Predictions of a model fitted to DFT

Q: What does ML-DFT-HSE06 give for SrSCNI (P2<sub>1</sub>/m, monoclinic)?
A: The double refraction is 0.212.

Q: What does ML-DFT-HSE06 give for Bi<sub>2</sub>Sr<sub>2</sub>Se<sub>5</sub> (Pnma, orthorhombic)?
A: The double refraction is 0.386.

Task: estimate the ML-r2SCAN and r2SCAN+rVV10 result for YCsTe<sub>2</sub> (R-3m, rhombohedral).
Answer: double refraction 0.262

Task: estimate the ML-DFT-HSE06 result for PbMgBi<sub>2</sub>O<sub>6</sub> (P2<sub>1</sub>/c, monoclinic).
Answer: double refraction 0.096

Task: estimate the ML-r2SCAN+U and HSE06 result for NiCo<sub>2</sub>P<sub>2</sub>O<sub>8</sub> (P-1, triclinic).
Answer: double refraction 0.048

Task: estimate the ML-PBE0, of the electrons alone, at long wavelengths result for C<sub>5</sub>H<sub>9</sub>Br<sub>3</sub>O<sub>2</sub> (P2<sub>1</sub>/m, monoclinic).
Answer: double refraction 0.116

Q: What does ML-DFT-HSE06 give for NpFeCaO<sub>5</sub> (C2/c, monoclinic)?
A: The double refraction is 0.145.

Task: estimate the ML-DFT-HSE06 result for ZnZrO<sub>3</sub> (R-3, rhombohedral).
Answer: double refraction 0.113

Task: estimate the ML-r2SCAN+U and HSE06 result for TiPdPbO6 (P-1).
Answer: double refraction 0.285

Task: estimate the ML-DFT-r2SCAN result for Zn<sub>2</sub>WO<sub>7</sub>Te (P-1, triclinic).
Answer: double refraction 0.088

Q: What does ML-r2SCAN, of the electrons alone, at long wavelengths give for CsNa<sub>2</sub>Be<sub>6</sub>B<sub>5</sub>O<sub>15</sub> (C2, monoclinic)?
A: The double refraction is 0.041.

Q: What does ML-DFT-HSE06 give for Hf<sub>7</sub>CeO<sub>16</sub> (P-1, triclinic)?
A: The double refraction is 0.063.

Task: estimate the ML-DFT-r2SCAN result for AuY<sub>3</sub>O<sub>6</sub> (P2/m, monoclinic).
Answer: double refraction 0.285

Task: estimate the ML-r2SCAN+U and HSE06 result for Gd<sub>4</sub>YLa<sub>3</sub>O<sub>12</sub> (Pm, monoclinic).
Answer: double refraction 0.039

Task: estimate the ML-HSE06, on the structure from r2SCAN+U, of the electrons alone, at long wavelengths result for Ti<sub>3</sub>Cu<sub>2</sub>O<sub>8</sub> (C2/m, monoclinic).
Answer: double refraction 0.272

Task: estimate the ML-DFT-HSE06 result for Rb3CoF6 (C2/m).
Answer: double refraction 0.010

Q: What does ML-DFT-r2SCAN give for Zr<sub>7</sub>Sr<sub>2</sub>O<sub>16</sub> (R-3, rhombohedral)?
A: The double refraction is 0.038.

Task: estimate the ML-DFT-r2SCAN result for PrAlO3 (Pnma).
Answer: double refraction 0.030

Task: estimate the ML-HSE06, on the structure from r2SCAN+U, of the electrons alone, at long wavelengths result for indium orthoarsenate (InAsO<sub>4</sub>) (Cmmm, orthorhombic).
Answer: double refraction 0.152

Q: What does ML-r2SCAN and r2SCAN+rVV10 give for MgB<sub>2</sub>O<sub>8</sub>H<sub>8</sub> (P-1, triclinic)?
A: The double refraction is 0.038.

Q: What does ML-DFT-r2SCAN give for ZnCuGdAs<sub>2</sub> (P3m1, trigonal)?
A: The double refraction is 0.156.

Q: What does ML-DFT-HSE06 give for ordered Mg<sub>0.5</sub>Cd<sub>0.5</sub>ZrO<sub>3</sub> (C2/c, monoclinic)?
A: The double refraction is 0.066.

Task: estimate the ML-DFT-HSE06 result for AcZrO2N (Pc).
Answer: double refraction 0.118

Q: What does ML-r2SCAN, of the electrons alone, at long wavelengths give for SnIn<sub>4</sub>S<sub>4</sub> (Pa-3, cubic)?
A: The double refraction is 0.004.